Machine-learning estimates, not calculations

| Crystal | Space group | System | Functional | Remark | Transition level ε(2-/0) measured from the VBM [eV] |
|---|---|---|---|---|---|
| polar orthorhombic HfO2 | Pca21, orthorhombic | Be–S defect pair (Be_{Hf}–S_{O}) | ML-HSE | shallow levels aren't counted | 2.74 |